Output of a DFT surrogate (not simulated directly).

formula  space group  functional  remark  estimated E_gap [eV]
trigonal Zn4H2SCl4  P3m1  ML-HSE06 hybrid DFT  -  4.72
Ba(ClO3)2  Fdd2  ML-HSE06 hybrid DFT  -  7.21
tetragonal Na5ErMo4O16  I41/a  ML-HSE06 hybrid DFT  4f levels left out  5.39
monoclinic Al2Ge4Se3S6  C2  ML-HSE06 hybrid DFT  -  2.37
KTlCu2Cl6  R-3  ML-HSE06 hybrid DFT  -  1.15
K15SrLaIn4O9F14  C2/c  ML-HSE06 hybrid DFT  -  3.55
monoclinic Li2Ti4O9  C2/m  ML-DD-RSH-CAM  -  6.16
monoclinic Ag7MnV7SiF48  C2/m  ML-HSE06 hybrid DFT  -  1.50
monoclinic Pb8Ti15SiO48  C2  ML-HSE06 hybrid DFT  -  2.53
monoclinic Lu2Be3B6O15  Cc  ML-HSE06 with spin-orbit coupling  -  7.45
orthorhombic Yb2ErLuH4I4  P212121  ML-HSE06 hybrid DFT  4f levels left out  1.95
SrTiInSe3O3F15  Pc  ML-HSE06 hybrid DFT  -  5.76
orthorhombic CsAgThSe3  Cmcm  ML-DD-r2SCANH with spin-orbit coupling  -  3.19
P2O3  P-421c  ML-HSE06+D3  -  4.16
orthorhombic Sr4HfTiO8  Pbam  ML-HSE06 hybrid DFT  -  4.30
triclinic C6H5NO7PbSe  P-1  ML-HSE06 hybrid DFT  -  3.68